ML-r²SCAN gives SrAuAl11 in C2/m an interband ε2 (3 eV) of 12.
ML-r²SCAN gives Hf3TlB5 in P-6m2 a density of 12 g/cm³.
ML-r²SCAN+U predicts that Mn3Mo3O8 in C2/m has a largest spin moment within a sphere of 4.1 μB.
ML-r²SCAN shifted to the HSE06 gap + SOC predicts that Rb3ICl2 in P-3m1 has an onset of direct absorption at 1 per μm of 4.8 eV.
ML-r²SCAN predicts that ZrNiCuGa in F-43m has a daylight through a 10 nm film of 30 %.
ML-r²SCAN gives BiSnO2P in P63cm an elastic constant (C33) of 76 GPa.
ML-r²SCAN predicts that Zr2Zn12CrGa3 in P21/m has a largest spin moment within a sphere of 3.1 μB.
ML-r²SCAN+rVV10 gives BaFeBi4S16 in P-1 an estimated least direct gap of 0.8 eV.
ML-r²SCAN gives Ba3HfP4Ru8Pt5 in Cmcm (remark: probably metallic, and in good metals electrons carry most of the heat) a minimum lattice thermal conductivity of 0.74 W/(m K).
ML-r²SCAN predicts that Ba4V6Si2NiGe7 in P-4m2 has an interband ε2 (0.5 eV) of 24.
ML-r²SCAN+rVV10 gives YAgTeS in Cmm2 (at 300 K) a frequency below which heat is carried (90%) of 147 cm-1.
ML-r²SCAN+rVV10 gives Ta12Fe3Sb3Te7Se12 in C2/m a cohesive energy of 5.3 eV/atom.
ML-r²SCAN predicts that SrZnN in P4/nmm has a hydrostatic bulk modulus of 64 GPa.
ML-r²SCAN+rVV10 gives Pb2LaMgTe4 in P2/m a unscreened plasma energy of free electrons of 2.7 eV.
ML-r²SCAN+U gives CrGeRuO6 in P42nm a density of 6.0 g/cm³.
ML-r²SCAN gives PdIr2Cu in P4/mmm a spin polarisation of current of 2 %.